Surrogate-model predictions for real and hypothetical materials:

With ML-r2SCAN, we obtain for rhombohedral Zr3NbAl8 (R3m, #160) a Drude plasma energy ħΩ_p of 2.84 eV.
Calculations on interstitial Mg (Mg_i) in orthorhombic Mg2HfO4 (Pna2_1, #33) (growth conditions most conducive to defect formation) with ML-r²SCAN with HSE06 band edges (remark: further charges may be stable) yield a formation energy with the Fermi level at midgap of -0.65 eV.
With ML-r2SCAN, we obtain for amorphous Al48Sc47Si5 oxide (remark: a learned potential made the glass) an E_form of -3.36 eV per atom.
With ML-r2SCAN, we obtain for the (10-12) face of hexagonal ScIr3 (P6_3/mmc, #194) a vacuum work function of 4.39 eV.
With ML-r2SCAN, we obtain for LaMg2Ni4 (P42/ncm) a formation energy from the elements of -0.15 eV per atom.
With ML-r²SCAN+rVV10 with HSE06 band edges, we obtain for Mg incorporated on the In sublattice (Mg_In) in tetragonal AgIn2SbS2 (I-4m2, #119) (remark: further charges may be stable) a (0/-) CTL above the VBM of 0.06 eV.
Calculations on trigonal Na3Tl4AgSe6S2 (P-3m1, #164) with ML-r2SCAN yield a Drude plasma energy ħΩ_p of 0.98 eV.
With ML-HSE06, we obtain for the (100) face of monoclinic BaAgYSe3 (P2_1/m, #11) (from the bulk band edges) an ionization energy of 5.15 eV.